Task: estimate the ML-r²SCAN result for Ag3Sn2Si3Sb6 [I-43m] (at 300 K).
Answer: C_V/V 1.5 MJ/(m³ K)

Task: estimate the ML-r²SCAN+U result for ReRuF6 [R-3] (calculated at 300 K).
Answer: C_V/V 2.6 MJ/(m³ K)

Q: What does ML-r²SCAN give for Pt2V2Ca3O12 [Fm-3m] (calculated at 300 K)?
A: The C_V/V is 2.8 MJ/(m³ K).

Task: estimate the ML-r²SCAN+rVV10 result for RbPSeS2 [Immm] (calculated at 300 K).
Answer: C_V/V 1.3 MJ/(m³ K)

Q: What does ML-r²SCAN give for Ra2YInO5 [P21/c] (at 300 K)?
A: The C_V/V is 2.0 MJ/(m³ K).

Q: What does ML-r²SCAN+U give for BaCd4Cu2O8 [R-3c] (at 300 K)?
A: The C_V/V is 2.6 MJ/(m³ K).

Task: estimate the ML-r²SCAN+U result for SnHfIrO6 [P4_2nm] (calculated at 300 K).
Answer: C_V/V 2.6 MJ/(m³ K)

Q: What does ML-r²SCAN give for Nb14Zn8Ga4S35 [Pnnm] (at 300 K)?
A: The C_V/V is 1.9 MJ/(m³ K).